Neural-network predictions for materials that may not exist (not simulated directly).

LaPd₅ deposited on AlGaN₂(0001̄) / ML-r2SCAN with HSE06 band edges (remark: this method failed a lab check) / φBn: 3.01 eV
TaNi2Ga on Ge(110) / ML-r2SCAN with HSE06 band edges (remark: this method failed a lab check) / φBn: 0.48 eV
Zr₂Pd deposited on 6H-SiC(0001) / ML-r2SCAN with HSE06 band edges (remark: this method failed a lab check) / φBn: 0.87 eV
CaSi deposited on 4H-SiC(0001) / ML-r2SCAN with HSE06 band edges (remark: this method failed a lab check) / φBn: 0.79 eV
TiB₂ deposited on 4H-SiC(0001) / ML-r2SCAN with HSE06 band edges (remark: this method failed a lab check) / φBn: 0.88 eV
TaC on AlGaSb2(001) / ML-r2SCAN with HSE06 band edges (remark: this method failed a lab check) / φBn: 0.43 eV
VIr on diamond(110) / ML-r2SCAN with HSE06 band edges (remark: this method failed a lab check) / φBn: 4.25 eV
YAg deposited on c-BN(001) / ML-r2SCAN with HSE06 band edges (remark: this method failed a lab check) / φBn: 3.29 eV
V5Si3 on ZnO(10-10) / ML-r2SCAN with HSE06 band edges (remark: this method failed a lab check) / φBn: -0.11 eV
YRh5 on ZnO(000-1) / ML-r2SCAN with HSE06 band edges (remark: this method failed a lab check) / φBn: -0.12 eV
Zr₃Ir deposited on CdSe(0001) / ML-r2SCAN with HSE06 band edges (remark: this method failed a lab check) / φBn: -0.53 eV
PtSb deposited on SiGe(110) / ML-r2SCAN with HSE06 band edges (remark: this method failed a lab check) / φBn: 0.85 eV
Hf₃Ge₂ deposited on Cd₂SeTe(001) / ML-r2SCAN with HSE06 band edges (remark: this method failed a lab check) / φBn: -0.01 eV
Ta2B on CdTe(001) / ML-r2SCAN with HSE06 band edges (remark: this method failed a lab check) / φBn: 0.42 eV
ScNi₂Ga deposited on O-terminated diamond(110) / ML-r2SCAN with HSE06 band edges (remark: this method failed a lab check) / φBn: 3.83 eV
Sc₃CoC₄ deposited on InP(001) / ML-r2SCAN with HSE06 band edges (remark: this method failed a lab check) / φBn: 0.15 eV
FeGe deposited on β-Ga₂O₃(2̄01) / ML-r2SCAN with HSE06 band edges (remark: this method failed a lab check) / φBn: 0.45 eV
ScNi₂ deposited on β-Ga₂O₃(100) / ML-r2SCAN with HSE06 band edges (remark: this method failed a lab check) / φBn: 0.09 eV
MoPt2Si3 on ZnO(000-1) / ML-r2SCAN with HSE06 band edges (remark: this method failed a lab check) / φBn: 0.25 eV
PdSb₂ deposited on GaN(0001) / ML-r2SCAN with HSE06 band edges (remark: this method failed a lab check) / φBn: 0.79 eV
Ti₃AlC₂ deposited on InAs(001) / ML-r2SCAN with HSE06 band edges (remark: this method failed a lab check) / φBn: -0.50 eV
ScRe₂ deposited on 3C-SiC(110) / ML-r2SCAN with HSE06 band edges (remark: this method failed a lab check) / φBn: 0.43 eV
YGe deposited on CdSe(0001) / ML-r2SCAN with HSE06 band edges (remark: this method failed a lab check) / φBn: -0.54 eV
V₃Ir deposited on AlN(0001) / ML-r2SCAN with HSE06 band edges (remark: this method failed a lab check) / φBn: 2.63 eV